Machine-learning estimates for known or invented materials:

crystal, space group, case, theory, remark, result
InSc2N3, Cmc21, interstitial Sc, ML-r2SCAN with HSE06 band edges, further charges may be stable, (1+/0) donor level above the valence band 2.7 eV
Nd₃Ni₁₃B₂, P1̄, -, ML-HSE, 4f levels left out, estimated band gap 0.0 eV
KIn(SeO₃)₂, Pmm2, -, ML-r²SCAN, -, average electron effective mass 0.8 m₀
Hf4Sn3TeO13, R3m, (11-26) surface, ML-r²SCAN, -, VBM depth below vacuum 5.5 eV
Nb₂Ag₁₀Se₅O₅, Cmc2₁, -, ML-r²SCAN, -, shear modulus G 14 GPa
two-layer Mn₄Co₂PtSe₁₂, -, -, ML-r2SCAN+rVV10, this method failed a lab check, work of adhesion (Wad) 0.40 J/m^2
TiMn4GaCu3Au19, F-43m, -, ML-r²SCAN, -, E_f -0.1 eV per atom
Nb₃Mn, Pm3̄n, (211) surface, ML-GGA-PBEsol, -, E_vac − EF 4.0 eV
CuZn(110) deposited on ZrO₂(001) (baddeleyite structure), -, -, ML-r2SCAN+rVV10 with HSE06 band edges, -, Ec − EF at the interface 1.2 eV
KSr3(CO3)4, R32, -, ML-GGA-PBEsol, -, compression modulus 54 GPa
Dy₇Sc₅S₂₀, P4/nmm, -, ML-r²SCAN, -, compression modulus 94 GPa
Tl2CuBr4, P4/mmm, -, ML-r2SCAN+rVV10, -, effective mass (holes) 1.2 m₀
FeSc₂TaS₆, I4̄m2, -, ML-r2SCAN+rVV10, -, shear modulus G 36 GPa
"amorphous silicon boron aluminum oxide (B/(Si+B+Al) = 0.09, Al/(Si+B+Al) = 0.08)", -, -, ML-r²SCAN, a learned potential made the glass, dielectric constant κ (static) 3.9
single-layer BiOBr contacted by Au(110), -, -, ML-r2SCAN+rVV10 with HSE06 band edges, this method failed a lab check, Ec − EF at the interface -0.3 eV
GaSb(110) covered by Ni₅Ga₃, -, -, ML-r2SCAN with HSE06 band edges, this method failed a lab check, Ec − EF at the interface 0.3 eV
NbTe₂(201̄)/Ca(100), -, -, ML-r2SCAN+rVV10, this method failed a lab check, ideal work of separation (W_sep) 1.7 J/m^2
Fm-3m Fe3Al(111) on R-3c CaCO3(10-14), -, -, ML-r2SCAN+rVV10, this method failed a lab check, ideal work of separation (W_sep) 1.0 J/m^2
La₃AlCo₂Si₅Ir₆, Cmmm, (021) surface, "ML-BEEF-vdW, on RPBE's structures", -, adsorption energy ΔE_ads of HCOO calculated with the BEEF-vdW functional -2.7 eV
C13H16N4OS, P-1, -, ML-r2SCAN+rVV10, -, shear modulus G 5 GPa
Nd₃GaBi₂, P3̄m1, (101̄0) surface, ML-r²SCAN, -, E_vac − EF 3.5 eV
zinc pyrovanadate, C2/c, Cl_O center, ML-r2SCAN with HSE06 band edges, further charges may be stable, acceptor ionization energy (0/1−) 4.0 eV
amorphous GeZrTaBiOx (Ge:Zr:Ta:Bi = 63:23:9:5), -, -, ML-r2SCAN with HSE06's shift, a learned potential made the glass; this method failed a lab check, estimated optical band gap (Tauc) 5.0 eV
ScZr2Zn9, R-3m, -, ML-r²SCAN, -, estimated band gap 0.0 eV
Pm-3m KMgF3(110) on C2/m MnPS3(001), -, -, ML-r2SCAN+rVV10 with HSE06 band edges, -, barrier height for holes going from KMgF₃ to MnPS₃ -3.8 eV
Ba₂ScVO₆, C2/m, -, ML-DFT-LDA, -, optical dielectric constant 5.9
"amorphous Al-Hf-O-N (cation ratio Al:Hf = 52:48, N/(N+O) = 0.46)", -, -, ML-r2SCAN with HSE06's shift, a learned potential made the glass; this method failed a lab check, estimated optical band gap (Tauc) 3.7 eV
SrMg4O5, Cmc21, -, ML-r²SCAN, -, low-frequency dielectric constant 10
CaAlSiBO₆, C2, "(100) surface, from the bulk band edges", ML-r²SCAN, -, VBM depth below vacuum 7.3 eV
Mo₃Ni/Al₂O₃, -, -, ML-r²SCAN, a learned potential made the glass; this method failed a lab check, "effective gate work function φm,eff 4.1 eV"
CaGeN₂(001)/AlInN₂(110) [wurtzite (10-10)], -, -, ML-r2SCAN+rVV10, this method failed a lab check, ideal work of separation (W_sep) 2.7 J/m^2
In₀.₁₈₇₅Al₀.₈₁₂₅As/In₀.₆₂₅Al₀.₁₂₅Ga₀.₂₅As heterojunction grown on AlSb(001), -, -, ML-HSE06 + spin-orbit coupling, this method failed a lab check, barrier height for electrons going from In₀.₁₈₇₅Al₀.₈₁₂₅As to In₀.₆₂₅Al₀.₁₂₅Ga₀.₂₅As -0.7 eV